Surrogate-model predictions

Compound; Functional; Remark; Work of interfacial separation [J m⁻²]
P4/mbm Ta3B2(110) on Pnnm CaCl2(110); estimated r²SCAN+rVV10; this method failed a lab check: work of separation; 1.01
monoclinic Nb2Se(001)/cubic BAs(100) stack; estimated r²SCAN+rVV10; this method failed a lab check: work of separation; 1.35
rhombohedral LiPb(11-20)/tetragonal Bi2O2Se(103) stack; estimated r²SCAN+rVV10; this method failed a lab check: work of separation; 0.94
Pm-3m FeCo(110) on I-42d CuGaS2(101); estimated r²SCAN+rVV10; this method failed a lab check: work of separation; 2.05
Pnma SrIn2O4(100) on P-3m1 TiS2(0001); estimated r²SCAN+rVV10; -; 0.5
P63mc GaN(10-10) on Pnma CaTiO3(010); estimated r²SCAN+rVV10; -; 1.49
fluorite-type RaF2(111)/trigonal SnSe2(0001) stack; estimated r²SCAN+rVV10; -; 1.06
3C-Ag(100)/hexagonal Zr(0001) stack; estimated r²SCAN+rVV10; -; 3.07
oP10-CrB4(001)/CuAu-I-type MnPt(101) stack; estimated r²SCAN+rVV10; -; 3.83
P3121 IrGe4(10-11) on I4/mmm Ba2PbO4(001); estimated r²SCAN+rVV10; this method failed a lab check: work of separation; 1.36
Pnma PtSi(101) on P4/mmm CuAu(110); estimated r²SCAN+rVV10; -; 2.77
cubic CoSi2(111)/cubic BP(100) stack; estimated r²SCAN+rVV10; this method failed a lab check: work of separation; 2.54
Fm-3m HoS(100) on P6/mmm LaCu2(10-11); estimated r²SCAN+rVV10; -; 1.46
hexagonal BaAgSb(0001)/hexagonal MoS2(0001) stack; estimated r²SCAN+rVV10; -; 0.59
rhombohedral ZnTiO3(0001)/cubic ZnTe(110) stack; estimated r²SCAN+rVV10; -; 0.45
CrB-type NiB(111)/full-Heusler Co2FeAl(110) stack; estimated r²SCAN+rVV10; -; 4.35